# Approximate values from a learned model for materials that may not exist (not simulated directly)

According to ML-r²SCAN+rVV10, amorphous Ga45Sb29Zr17La9 oxide (remark: a learned potential made the glass) has a formation energy per atom of -2.32 eV per atom.